ML estimates for possibly hypothetical materials (not simulated directly):

[ML-r2SCAN+rVV10] K(110) bonded to K-terminated cubic perovskite-structured KMgF3(001) (remark: this method failed a lab check): work of separation = 0.2 J/m²
[ML-DFT-HSE06] ScCsO2 (No. 227), Mg-for-Cs substitution (remark: further charges may be stable): transition level above valence band (0/-1) = 4.6 eV
[ML-HSE06+SOC] Si1−xGex (x = 0.1875)–Si1−xGex (x = 0.3125) heterointerface on In0.25Al0.75As(001) (remark: this method failed a lab check): hole barrier from the first layer into the second = -0.1 eV
[ML-r2SCAN+rVV10] amorphous 69.5In2O3–22WO3–8.5ZnO (mol%) (remark: a learned potential made the glass): density = 6.9 g/cm³
[ML-DFT-r2SCAN] La6CuPd (I4/mmm): energy of formation = -0.2 eV/atom
[ML-r2SCAN with HSE06 band edges] PdTe/c-BN(001) (remark: this method failed a lab check): electron barrier = 3.5 eV
[ML-DFT-r2SCAN] bismuth in titanium at 650 K: free energy of segregation to grain boundaries = -0.4 eV
[ML-r2SCAN+rVV10] amorphous 56WO3–25SnO2–19MgO (mol%) (remark: a learned potential made the glass): density = 5.8 g/cm³
[ML-DFT-HSE06] amorphous Ga14As86 (remark: a learned potential made the glass): predicted gap without tail states = 1.8 eV
[ML-r2SCAN+rVV10] Bi2Ba (No. 63) (remark: without LO-TO splitting): top optical phonon = 120 cm-1
[ML-DFT-r2SCAN] Lu2Ba4O7 (No. 111): bulk modulus = 78 GPa
[ML-r2SCAN+U] Al2CoCu2O6 (No. 14): hole mass = 6 m_e
[ML-DFT-r2SCAN] FeCoSn2Ge2 (P4/m), (111) surface: adsorption energy of F by r2SCAN = -0.7 eV
[ML-DFT-r2SCAN] (110)-oriented Si2ON2 surface (No. 46): ionization energy = 6.9 eV
[ML-DFT-r2SCAN] ScHfN2 (Cm): shear modulus = 183 GPa
[ML-r2SCAN+rVV10] Rh(111) bonded to TaN-terminated TaN(10−11) (tungsten carbide type) (remark: this method failed a lab check): work of separation = 4.2 J/m²
[ML-DFT-r2SCAN] SnGd3BaO7 (No. 5), neutral vacancy on the Ba sublattice, Ba-rich limit: defect formation energy = 4.6 eV
[ML-r2SCAN+U] Fr2LiCrF6 (P-3m1): hole mass = 47 m_e
[ML-DFT-r2SCAN] (021)-oriented AgAc2LiO4 surface (No. 4): ionization energy = 4.1 eV
[ML-DFT-r2SCAN] AcO2H2Br (No. 11): mean electron mass = 0.4 m_e
[ML-r2SCAN+U and HSE06] Mn3Ti5O16 (Cm): static permittivity = 28
[an ML model of a learned potential] amorphous Sb13Te87: density = 6.0 g/cm³
[ML-r2SCAN with HSE06 band edges] MgZrP2 (I-42d), interstitial P (remark: further charges may be stable): transition level above valence band (+1/0) = 1.0 eV
[ML-DFT-r2SCAN] (010)-oriented Hf2CeLiN4 surface (No. 63): surface energy = 1.2 J/m2